{"formula": "BaGeTeO₆(11-20) surface", "sg": "P312", "case": "from the bulk band edges", "xc": "ML-HSE06", "ionization energy [eV]": 8.66}
{"formula": "MgTi₅O₁₁(101) surface", "sg": "Pnma", "xc": "ML-r²SCAN", "specific surface energy [J/m2]": 0.92}
{"formula": "melt-quenched amorphous Si₀.₃₆Mg₀.₃₂B₀.₃₂Ox", "xc": "ML-r2SCAN+rVV10", "remark": "a learned potential made the glass", "formation energy per atom [eV/atom]": -2.84}
{"formula": "Cu₂HgSiS₄ (010) with a Li₂Te (111) overlayer", "xc": "ML-r2SCAN+rVV10", "remark": "this method failed a lab check", "interface separation energy [J/m2]": 0.38}
{"formula": "BaLiCu₂OF₅", "sg": "I4/mmm", "xc": "ML-PBEsol+U", "low-frequency dielectric constant": 13.5}
{"formula": "RaYScZrO₆", "sg": "P2₁", "xc": "ML-r²SCAN", "high-frequency dielectric constant": 4.38}
{"formula": "ZrNb4Al2C3", "sg": "R-3m", "xc": "ML-r²SCAN", "estimated E_gap [eV]": 0.00}
{"formula": "Hf2GeC", "sg": "P63/mmc", "case": "(0001) surface", "xc": "ML-PBEsol", "specific surface energy [J/m2]": 2.35}
{"formula": "Sr₃Mg₅Cd₂Pt₅O₂₀", "sg": "Pnma", "xc": "ML-r²SCAN", "shear modulus μ [GPa]": 71}
{"formula": "BaBePH", "sg": "P3m1", "xc": "ML-r²SCAN", "estimated E_gap [eV]": 1.81}
{"formula": "Al₀.₁₂₅Ga₀.₈₇₅As/Al₀.₁₂₅Ga₀.₈₇₅As₀.₂₅P₀.₇₅ interface (substrate: GaAs(001))", "xc": "ML-HSE06+SOC", "remark": "this method failed a lab check", "conduction band offset Ec(Al₀.₁₂₅Ga₀.₈₇₅As₀.₂₅P₀.₇₅) − Ec(Al₀.₁₂₅Ga₀.₈₇₅As) [eV]": 0.05}
{"formula": "ScMnCoB₂(111) surface", "sg": "I-4m2", "xc": "ML-r²SCAN", "electron work function [eV]": 3.98}